Machine-learning estimates, not calculations

According to ML-predicted HSE06, a pair made of substitutional Al and interstitial vanadium in diamond cubic silicon has a binding energy (Al<sub>Si</sub><sup>-</sup> + vanadium<sub>i</sub><sup>2+</sup> + h⁺ -> (Al<sub>Si</sub>–vanadium<sub>i</sub>)<sup>2+</sup>, positive = bound) of 1.19 eV.

According to ML-predicted HSE06, C on As's site next to interstitial Cl in zinc-blende GaAs (space group F-43m) has a binding energy (C<sub>As</sub><sup>-</sup> + Cl<sub>i</sub><sup>0</sup> -> (C<sub>As</sub>–Cl<sub>i</sub>)<sup>-</sup>, positive = bound) of 0.45 eV.

At the ML-r²SCAN level, Nb migration by the vacancy mechanism in InP (space group F-43m) (zinc-blende, on In's site, paired with a vacancy of In, charge -2) shows a migration barrier of 1.8 eV.

At the ML-r²SCAN level, Co hopping between interstitial positions in bixbyite scandia (+1 charge state) shows a migration barrier of 1.24 eV.

At the ML-HSE06 level, Ca-vacancy-assisted migration of Ca-site Ta in fluorite-type calcium fluoride (+1 charge state) shows a migration barrier of 3.01 eV.

According to surrogate HSE06, W hopping between interstitial positions in zinc-blende ZnTe (+1 charge state) has a migration barrier of 1.2 eV.

According to ML-estimated HSE06, a P–Be defect pair (P<sub>O</sub>–Be<sub>i</sub>) in alpha-quartz silicon dioxide (remark: shallow levels aren't counted) has a transition level (+/-) above E<sub>v</sub> of 6.42 eV.

According to estimated HSE06, a B–Cd defect pair (B<sub>Si</sub>–Cd<sub>Si</sub>) in sinoite (disilicon dinitride oxide) (remark: shallow levels aren't counted) has a donor level (+/0) above E<sub>v</sub> of 0.31 eV.